Estimates from a network trained on simulations for materials that may not exist.

With ML-r²SCAN+rVV10, we obtain for Ga2SiSeS2 (P21) an estimated electronic band gap of 1.68 eV.

Calculations on Y4Sb3O (#12) with ML-DFT-r2SCAN yield an estimated electronic band gap of 0.00 eV.

With ML-DFT-r2SCAN, we obtain for Ti4PdZn (#123) an electrical resistivity at 300 K of 34.0 uOhm cm.

With ML-r²SCANh, we obtain for K2NiO2 (I4/mmm) an estimated electronic band gap of 3.63 eV.

With ML-r²SCAN+U, we obtain for Fe4Te3Se3O24 (#131) (remark: without LO-TO splitting) a top zone-centre optical mode of 969 cm^-1.

With ML-r²SCAN with HSE06 band edges, we obtain for an iodine-on-oxygen antisite defect (I_O) in YBi2O4I (#1) (in the growth that favours it most) (remark: further charges may be stable) a defect formation enthalpy with the Fermi energy at midgap of 3.63 eV.

Calculations on bilayer NbFeS3 with ML-r²SCAN+rVV10 (remark: this method failed a lab check) yield an interlayer separation energy of 0.331 J/m^2.

With ML-DFT-r2SCAN, we obtain for In9Fe2Cu3Ni12Ag14 (#8) a free-carrier plasma frequency of 4.49 eV.

With ML-r²SCAN+rVV10, we obtain for amorphous hafnium tantalum zirconium boron oxide (Hf0.49Ta0.2Zr0.19B0.12O2.04) (remark: a learned potential made the glass) an energy of formation of -3.43 eV per atom.

With ML-r²SCAN+rVV10, we obtain for a Pb(111)/RuO2(101) (rutile type) stack (remark: this method failed a lab check) a work of separation (WoS) of 1.19 J/m^2.

Calculations on amorphous Te-As-Ge (27 at.% As and 16 at.% Ge, balance Te) with ML-r²SCAN with HSE06's shift (remark: a learned potential made the glass; this method failed a lab check) yield an estimated Tauc gap of 0.68 eV.

Calculations on amorphous silicon titanium aluminum oxide (Si0.65Ti0.18Al0.17O1.915) with ML-r²SCAN with HSE06's shift (remark: a learned potential made the glass; this method failed a lab check) yield an estimated Tauc gap of 4.66 eV.